Estimated by a model fitted to DFT

A defect pair of a C antisite on the Si site and a substitutional Zn impurity at the C site (C_Si–Zn_C) in 3C-SiC [F-43m] was studied in ML-estimated HSE06 hybrid DFT, where its binding energy Eb ((C_Si–Zn_C) (q = +2) formed from C_Si (q = 0) + Zn_C (q = +2), > 0 is attractive) equals 2.26 eV.
A defect pair of a substitutional As impurity at the O site and a substitutional Mg impurity at the Hf site (As_O–Mg_Hf) in monoclinic HfO2 [P2_1/c] was studied in ML-estimated HSE06 hybrid DFT, where its binding energy Eb ((As_O–Mg_Hf) (q = +1) formed from As_O (q = +3) + Mg_Hf (q = -2), > 0 is attractive) equals 3.1 eV.
Within estimated HSE06 hybrid DFT, a defect pair of a substitutional Te impurity at the O site and a substitutional Ti impurity at the Ga site (Te_O–Ti_Ga) in monoclinic Ga2O3 is found to have a binding energy Eb ((Te_O–Ti_Ga) (q = +5) formed from Te_O (q = +4) + Ti_Ga (q = +1), > 0 is attractive) of -0.94 eV.
Within ML-HSE06 hybrid DFT, a defect pair of a substitutional Fe impurity at the Ga site and a substitutional Re impurity at the Ga site (Fe_Ga–Re_Ga) in wurtzite GaN [P6_3mc] is found to have a binding energy Eb ((Fe_Ga–Re_Ga) (q = 0) formed from Fe_Ga (q = 0) + Re_Ga (q = 0), > 0 is attractive) of 0.61 eV.